Dy2Fe3Si (P6_3/mmc, #194) by ML-r2SCAN meta-GGA (remark: 4f moments left out) → largest spin moment within a sphere 2.50 μB
Ca4ZnMn (C2/c, #15) by ML-r2SCAN meta-GGA → permittivity at 633 nm (ε1) -8.9